Estimates from a network trained on simulations for real and hypothetical materials.

Al(111)/ML α-In₂Se₃ (octahedral In down) / ML-r²SCAN+rVV10 / unrelaxed work of separation 0.87 J/m²
Ag(110)/ML MoSi₂N₄ / ML-r²SCAN+rVV10 / unrelaxed work of separation 0.43 J/m²
monolayer GaTe on RuAl(110) / ML-r²SCAN+rVV10 / unrelaxed work of separation 1.36 J/m²
AuAl₂(111)/ML GaTe / ML-r²SCAN+rVV10 / unrelaxed work of separation 0.44 J/m²
monolayer PdSe2 on NiSi2(111) / ML-r²SCAN+rVV10 / unrelaxed work of separation 1.84 J/m²
Sb(0001)/ML PdS₂ / ML-r²SCAN+rVV10 / unrelaxed work of separation 0.30 J/m²
Au(100)/ML SnSe / ML-r²SCAN+rVV10 / unrelaxed work of separation 1.02 J/m²
Os(0001)/ML GeSe / ML-r²SCAN+rVV10 / unrelaxed work of separation 2.48 J/m²
Co(101̄0)/ML GeSe / ML-r²SCAN+rVV10 / unrelaxed work of separation 3.07 J/m²
NiSi₂(110)/ML BiOI / ML-r²SCAN+rVV10 / unrelaxed work of separation 0.29 J/m²
Ru(101̄0)/ML WSSe (Se side down) / ML-r²SCAN+rVV10 / unrelaxed work of separation 1.32 J/m²
Re(101̄0)/ML ZrNCl / ML-r²SCAN+rVV10 / unrelaxed work of separation 0.56 J/m²